Estimates, from a fitted model

Columns: ML-estimated atomic volume [Å^3]; ML-estimated polycrystalline shear modulus [gigapascals]
B6 Cr3 La2 | 12.2 110
Ca1 Hf3 N4 | 12.2 166
Cs2 Mo2 O16 Se3 | 16.6 16.3
C3 Hg1 K1 O3 P3 | 18.8 10.4
Cu3 Fe4 P6 S24 | 21 17.5
H6 Nd1 O15 Tc3 | 12.5 16.3
Ba1 S11 Ta2 V2 | 22 19.5
As2 Cd1 Na4 | 28 12.7
Cl12 Cs4 Mn1 Sb2 [#166] | 32 8.9
MgMnAgAsSe5 | 24 16.1
Rb1 Te3 Tl1 Zr1 | 35 12.5
Fe9 Ir2 | 12.6 80
Ag3 Be3 Nb2 O22 V5 | 13.2 32.4
Gd1 K5 Mg2 N12 O24 [#201] | 13.2 15.8
Cl12 Cu2 Mg1 Te1 | 26 6.5
Ge1 Ta2 | 16.7 105
LiAgBr2O6 [P21/c] | 14.7 13.4
Cl3 Cr3 Cs4 O11 Sm1 | 22 10.3
Na4 O4 Ti1 | 14.0 28.0
F6 N2 Na1 O2 P3 | 14.4 10.6
Ca7 Mo1 O21 Si3 Ti3 | 10.6 103
O7 Sr1 Ta2 Zn1 | 12.8 65
AsPSe4 | 27 10.5
Au1 Si1 Tb1 | 20 51